Surrogate-model predictions

ZrRh3(100) (Pm-3m)/Ni3Sn4(001) (C2/m) was studied in estimated r2SCAN+rVV10, where its work of separation equals 4.3 J/m².